# Output of a DFT surrogate for known or invented materials

We ran ML-r²SCAN on melt-quenched amorphous Hf10.7Ti10.4Y7.5Al7.2O64.2 (remark: a learned potential made the glass) and found that its εs is 19.3.
We ran ML-r²SCAN on NH4ScAs2O7 (P21/c) and found that its electronic part of the relative permittivity at the r²SCAN level is 2.90.